# Estimates from a network trained on simulations for real and hypothetical materials (not calculations)

ML-r²SCAN+U run on MgPr2GeO6 [P21/c] (remark: without LO-TO splitting) finished: top zone-centre optical mode = 696 1/cm
ML-DFT (r2SCAN) run on Sc3ZnC [R-3c] (remark: without LO-TO splitting) finished: top zone-centre optical mode = 512 1/cm
ML-DFT (r2SCAN) run on V2FeKO7 [P-1] (remark: without LO-TO splitting) finished: top zone-centre optical mode = 989 1/cm
ML-r²SCAN+U run on Ba3FeTaO7 [I4mm] (remark: without LO-TO splitting) finished: top zone-centre optical mode = 735 1/cm
ML-r²SCAN+U run on NbSn11Sr4O16 [P1] (remark: without LO-TO splitting) finished: top zone-centre optical mode = 681 1/cm
ML-DFT (r2SCAN) run on CoB3 [I41/acd] (remark: without LO-TO splitting) finished: top zone-centre optical mode = 1029 1/cm
ML-DFT (r2SCAN) run on K2CsF5·H2Si [Cmcm] (remark: without LO-TO splitting) finished: top zone-centre optical mode = 1805 1/cm
ML-DFT (r2SCAN) run on ZnRb3H5 [I4/mcm] (remark: without LO-TO splitting) finished: top zone-centre optical mode = 1562 1/cm
ML-DFT (r2SCAN) run on Zn3GaB6AsO12 [R3m] (remark: without LO-TO splitting) finished: top zone-centre optical mode = 1130 1/cm
ML-DFT (r2SCAN) run on TiGa2O5 [Pnnm] (remark: without LO-TO splitting) finished: top zone-centre optical mode = 876 1/cm
ML-r²SCAN+U run on Mn3Sr4O8Cl2 [I4/mmm] (remark: without LO-TO splitting) finished: top zone-centre optical mode = 637 1/cm
ML-r²SCAN+U run on MoSnAg2Zn2F13 [P-1] (remark: without LO-TO splitting) finished: top zone-centre optical mode = 583 1/cm